# Estimates from a network trained on simulations for real and hypothetical materials (not calculations)

ML-r2SCAN meta-GGA run on La2ScN4Ga3 in P-4m2 finished: interband ε2 (1 eV) = 12.9
ML-r²SCAN+U run on BaCr13O18 in #1 finished: log moment slope with log volume = 0.33
ML-r2SCAN meta-GGA run on LiYCr2O8 (011) surface in #13, from the bulk band edges finished: electron affinity = 5.69 eV
ML-r2SCAN meta-GGA run on Sc10RuMg3 in #194 finished: spin polarisation at Fermi level = 3 %
ML-r2SCAN meta-GGA run on MnSi3Ga2 in #123 finished: rms Fermi velocity = 5.19 ×10⁵ m/s
ML-r2SCAN meta-GGA run on Ba3Li12Th4Se30 in #166 finished: density = 5.24 g/cm³
ML-r2SCAN meta-GGA run on HfIrSn in Pnma finished: mean sound speed = 2.03 km/s
ML-r2SCAN meta-GGA run on Sr8InBi2 in C2/m finished: Young's modulus = 29.1 GPa